{"formula": "trigonal BiZnO(PO₄)", "sg": "No. 144", "case": "(112̄0) slab", "xc": "ML-r²SCAN", "surface energy [J/m2]": 0.68}
{"formula": "KTh2Se6", "sg": "Immm", "case": "(001) surface", "xc": "ML-r²SCAN+rVV10", "surface energy [J/m2]": 0.35}